Neural-network predictions for possibly hypothetical materials (not first-principles results).

Q: What does ML-r²SCAN give for ScIn3 on N-terminated diamond(001)?
A: The interfacial energy is 2.25 J/m^2.

Q: What does ML-r²SCAN give for VAg₃WO₇ (space group P2₁3)?
A: The hole eff. mass is 6.1 m0.